Estimates for ideal, clean interfaces

With ML-estimated r²SCAN+rVV10, we obtain for I4/mmm Pa(110) on R-3m CuAlO2(11-20) (remark: this method failed a lab check: work of separation) a work of separation (WoS) of 2.37 J/m2.